compound	space group	method	absorption of a small sphere in water (400 to 700 nm) [μm²/μm³]
MgPtAs	No. 216	ML-r2SCAN	22